According to ML-HSE06, Ba3Sr3TbRhO9 (C2) (remark: 4f levels left out) has a predicted band gap of 3.54 eV.
At the ML-HSE06 level, CaAg3Tl4O12 (Im-3) shows a predicted band gap of 0.00 eV.
At the ML-HSE06+D3 level, EuDy2S4 (Pnma, No. 62) (remark: 4f levels left out) shows a predicted band gap of 1.41 eV.
According to ML-HSE06, LiAl3O5 (Pna21) has a predicted band gap of 6.93 eV.
According to ML-HSE06, Y12Ge5S28 (P1, No. 1) has a predicted band gap of 2.47 eV.
At the ML-HSE06+D3 level, K2ZrI6 (R-3, No. 148) shows a predicted band gap of 2.70 eV.
According to ML-HSE06, Zn2CdCu6Te9 (R-3m, No. 166) has a predicted band gap of 0.00 eV.
According to ML-HSE06, SrY2S4 (Cmcm, No. 63) has a predicted band gap of 2.21 eV.
According to ML-GW (G0W0@r²SCAN), AgHgBiSe2S (I41md) has a predicted band gap of 0.55 eV.
At the ML-HSE06 level, Rb2GeI2Br4 (I4/mmm, No. 139) shows a predicted band gap of 0.94 eV.
At the ML-HSE06 level, Li6Be3Pt3O4N4F4 (I-4) shows a predicted band gap of 2.42 eV.
At the ML-HSE06 level, PrPt2Si (Pnma, No. 62) (remark: 4f levels left out) shows a predicted band gap of 0.00 eV.